{"compound": "amorphous Ge52Sb13Ga5Se30", "method": "ML-r2SCAN+D3", "remark": "a learned potential made the glass", "formation energy [eV/atom]": -0.08}
{"compound": "rhombohedral CsZn2BO3Cl2", "space_group": "R32", "method": "ML-r2SCAN", "shear modulus [GPa]": 13.6}
{"compound": "RbTh2As2PO12", "space_group": "C2/c", "method": "ML-r2SCAN", "electronic permittivity by r2SCAN": 3.19}
{"compound": "orthorhombic Si2BP", "space_group": "Pca21", "method": "ML-r2SCAN", "bulk modulus [GPa]": 124}